Neural-network predictions for possibly hypothetical materials (not calculations):

When osmium tetraphosphide (OsP$_{4}$) in No. 14 is calculated with ML-GW (G0W0@r²SCAN), the estimated band-gap energy is 1.29 eV. We ran ML-HSE06 on B3 Bi15 H17 O2 in No. 4 and found that its estimated band-gap energy is 0.08 eV. We ran ML-HSE06 on Ni2 O7 Sc2 in No. 227 and found that its estimated band-gap energy is 2.02 eV. When As1 Cs2 Er2 In1 Se7 in No. 5 is calculated with ML-HSE06 (remark: 4f levels left out), the estimated band-gap energy is 2.38 eV. When Al1 Cl12 Cs4 Sb1 in No. 123 is calculated with ML-HSE06, the estimated band-gap energy is 1.91 eV. We ran ML-HSE06+D3 on SrZr3CS5 in Cmcm and found that its estimated band-gap energy is 0.23 eV. We ran ML-HSE06 on AgHf3Ti8S16 in P-3m1 and found that its estimated band-gap energy is 0.00 eV. We ran ML-DD-r²SCANH with spin-orbit coupling on Te2Se3O15 in C2 and found that its estimated band-gap energy is 4.62 eV. When Ga1 Hf3 In1 Si1 Ti2 in No. 5 is calculated with ML-HSE06, the estimated band-gap energy is 0.00 eV. We ran ML-HSE06 on K4Gd3Cd2Au9O22 in P2 and found that its estimated band-gap energy is 2.89 eV. When Bi4 Np1 O10 in No. 221 is calculated with ML-HSE06, the estimated band-gap energy is 0.04 eV. We ran ML-HSE06 on AgZnTlS3 in Cc and found that its estimated band-gap energy is 1.07 eV. When Au1 Sc1 Sn1 Te3 in No. 11 is calculated with ML-HSE06 with spin-orbit coupling, the estimated band-gap energy is 0.35 eV. We ran ML-HSE06 on Sr6Ca4Mg2Hg3Sb10 in Pc and found that its estimated band-gap energy is 0.80 eV. When In1 Ir1 O6 Sr1 in No. 58 is calculated with ML-HSE06, the estimated band-gap energy is 1.23 eV. We ran ML-HSE06+D3 on ordered Ba$_{0.5}$Sr$_{1.5}$Bi$_{2}$S$_{5}$ in No. 2 and found that its estimated band-gap energy is 1.99 eV.